Surrogate-model predictions

P6$_3$/mmc Tc(0001) on R$\bar{3}$m KLaTe$_2$(01$\bar{1}$2) was studied in estimated r²SCAN+rVV10 (remark: this method failed a lab check: work of separation), where its interface separation energy equals 1.56 J/m^2.